V₂Co₃Sb₄ (vanadium cobalt antimonide) (P6₃/mmc, hexagonal) by ML-r2SCAN -> incompressibility K 107 GPa
Ba2Se3S (P1) by ML-r²SCAN+rVV10 and r²SCAN -> highest polar LO phonon frequency 340 cm^-1